ML-r2SCAN+rVV10 gives As2 Au1 Ca2 (C2/m, no. 12) an interband imaginary permittivity ε″ at 1 eV of 5.7.

ML-DFT-r2SCAN gives Ba2Sn6Bi (P4/mcc) an interband imaginary permittivity ε″ at 1 eV of 44.1.

ML-DFT-r2SCAN predicts that Al3 Pt12 Sb1 (P4/mmm, no. 123) has an interband imaginary permittivity ε″ at 1 eV of 26.6.

ML-DFT-r2SCAN predicts that Al1 Cu4 Mg1 (Aea2, no. 41) has an interband imaginary permittivity ε″ at 1 eV of 27.6.

ML-DFT-r2SCAN gives Th2Ge2N3 (C2/m) an interband imaginary permittivity ε″ at 1 eV of 3.28.

ML-DFT-r2SCAN predicts that Ge1 Nd1 Pd1 (Pnma, no. 62) has an interband imaginary permittivity ε″ at 1 eV of 21.3.

ML-DFT-r2SCAN predicts that Au11 Ga3 La9 Zn3 (R3, no. 146) has an interband imaginary permittivity ε″ at 1 eV of 40.4.

ML-DFT-r2SCAN gives Cu2 Ga1 Zr1 (Pmmn, no. 59) an interband imaginary permittivity ε″ at 1 eV of 24.6.

ML-DFT-r2SCAN predicts that As10 La5 Pt3 Th2 (P-3m1, no. 164) has an interband imaginary permittivity ε″ at 1 eV of 14.6.

ML-DFT-r2SCAN predicts that C2 Cd1 Hf3 (P63/mmc, no. 194) has an interband imaginary permittivity ε″ at 1 eV of 26.6.

ML-DFT-r2SCAN predicts that Mn4 Ta1 Zn1 (F-43m, no. 216) has an interband imaginary permittivity ε″ at 1 eV of 54.7.

ML-DFT-r2SCAN gives LaZn2GaGe (Imm2) an interband imaginary permittivity ε″ at 1 eV of 38.4.

ML-DFT-r2SCAN predicts that Cu1 Si2 Zr2 (C2/m, no. 12) has an interband imaginary permittivity ε″ at 1 eV of 25.6.

ML-DFT-r2SCAN gives DySr2Si2 (I4/mmm) an interband imaginary permittivity ε″ at 1 eV of 10.8.

ML-DFT-r2SCAN gives Ac2 Ir4 La1 Ni2 Si2 (P4mm, no. 99) an interband imaginary permittivity ε″ at 1 eV of 30.5.

ML-DFT-r2SCAN gives Zr4Si4Te2As3Se6 (P4mm) an interband imaginary permittivity ε″ at 1 eV of 7.2.